Values estimated by a neural network for known or invented materials (not simulated directly):

monoclinic C5H5MnIN3O (C2/c); ML-r2SCAN+rVV10; predicted hydrostatic deformation potential of the lowest direct gap (dE/d ln V): 0.82 eV
Ba2BiSbS5 (Cmc21); ML-r2SCAN+rVV10; predicted hydrostatic deformation potential of the lowest direct gap (dE/d ln V): 2.31 eV
orthorhombic K2PdF5 (Cmcm); ML-r²SCAN; predicted hydrostatic deformation potential of the lowest direct gap (dE/d ln V): 0.82 eV
triclinic Cs2Mn2CrFeO6 (P-1); ML-r2SCAN+U; predicted hydrostatic deformation potential of the lowest direct gap (dE/d ln V): 0.13 eV